Learned estimates of DFT results (not simulated directly).

| formula | space group | functional | density [g/cm^3] |
|---|---|---|---|
| AgVO2(OH)2 | P21 | ML-r2SCAN+D4 | 4.2 |
| monoclinic CaAs₂O₄ | C2, monoclinic | ML-r2SCAN+U | 3.6 |
| tetragonal Ca₄N₃ | I4₁/amd, tetragonal | ML-DFT (r2SCAN) | 2.7 |
| orthorhombic VNiPt₄ | Imm2, orthorhombic | ML-DFT (r2SCAN) | 17 |